Crystal	Space group	Theory	Result
Ba2BiUS6	P1	ML-r²SCAN+rVV10	hole density of states mass 14 m_e
BaSO4	Cmcm	ML-DFT (r2SCAN)	isochoric specific heat at 298 K 0.43 J/(g K)
Hf3Pd4Sb4	P-43m	ML-DFT (r2SCAN)	net magnetic moment 0.00 μB per atom
Tm2Mo4O15	P-1	ML-r²SCAN shifted to the HSE06 gap	birefringence at long wavelengths 0.06
TbZn	Pm-3m	ML-DFT (r2SCAN)	mean interband ε2 from 800 to 2500 nm 16
Ba3Mg7Ga3PtAu3	Pnma	ML-DFT (r2SCAN)	states at Fermi level with spin-orbit coupling 0.49 per eV per atom
Y3Co2Au	P4/mmm	ML-DFT (r2SCAN)	rms Fermi velocity 5.2 ×10⁵ m/s
C13F16Br2Zr	P1	ML-r²SCAN+rVV10 shifted to the HSE06 gap	refractive index at 589 nm 1.7